Estimated by a model fitted to DFT

* sapphire (Al2O3), La_Al-Sr_Al associate: ML-DFT-HSE06 (remark: shallow levels aren't counted) donor level (+/0) above Ev 0.92 eV
* monoclinic HfO2 [P2_1/c, No. 14], O_Hf-Sn_Hf associate: ML-predicted DFT-HSE06 (remark: shallow levels aren't counted) transition level (4-/6-) above Ev 4.96 eV
* InGaZnO4 [P2/m, No. 10], N_O-Si_O associate, ordered alloy structure: ML-DFT-HSE06 (remark: shallow levels aren't counted) transition level (3+/+) above Ev 1.91 eV
* 4H-SiC, Au_Si-Be_Si associate: ML-estimated DFT-HSE06 (remark: shallow levels aren't counted) triple acceptor level (2-/3-) above Ev 1.82 eV
* sphalerite (ZnS), Ag_Zn-O_S associate: ML-DFT-HSE06 (remark: shallow levels aren't counted) donor level (+/0) above Ev 0.12 eV
* zinc-blende InP [F-43m, No. 216], F_P-W_In associate: ML-DFT-HSE06 (remark: shallow levels aren't counted) donor level (+/0) above Ev 1.22 eV
* bixbyite In2O3 [Ia-3, No. 206], N_O-Ta_In associate: surrogate DFT-HSE06 (remark: shallow levels aren't counted) transition level (5+/3+) above Ev 0.65 eV
* wurtzite AlN [P6_3mc, No. 186], As_Al-V_Al associate: ML-estimated DFT-HSE06 (remark: shallow levels aren't counted) donor level (+/0) above Ev 1.61 eV
* sinoite (Si2N2O), Sn_Si-Zn_Si associate: ML-predicted DFT-HSE06 (remark: shallow levels aren't counted) transition level (2-/4-) above Ev 5.81 eV
* β-Ga2O3 [C2/m], W on Ga's site next to Zn on Ga's site: estimated DFT-HSE06 (remark: shallow levels aren't counted) donor level (+/0) above Ev 2.84 eV
* diamond cubic Si, Mn interstitial adjacent to a vanadium interstitial: ML-estimated DFT-HSE06 (remark: shallow levels aren't counted) double donor level (2+/+) above Ev 0.49 eV
* ZB GaAs, Ge_Ga-V_As associate: surrogate DFT-HSE06 (remark: shallow levels aren't counted) acceptor ionization energy (0/-) 1.12 eV
* HfZrO4 [Pc, No. 7], Se_O-C_i associate, ordered alloy structure: ML-estimated DFT-HSE06 (remark: shallow levels aren't counted) transition level (6+/4+) above Ev 1.14 eV
* monoclinic ZrO2 [P2_1/c, No. 14], In_Zr-Si_Zr associate: ML-DFT-HSE06 (remark: shallow levels aren't counted) donor level (+/0) above Ev 0.58 eV
* α-quartz SiO2, C_O-V_Si associate: ML-DFT-HSE06 (remark: shallow levels aren't counted) triple acceptor level (2-/3-) above Ev 6.82 eV
* cubic Sc2O3 [Ia-3], vacancy of O next to interstitial Fe: surrogate DFT-HSE06 (remark: shallow levels aren't counted) double donor level (2+/+) above Ev 3.57 eV